{"formula": "RuAuBaP2", "sg": "I-4m2, No. 119", "xc": "ML-r²SCAN", "elastic constant (C33) [GPa]": 102}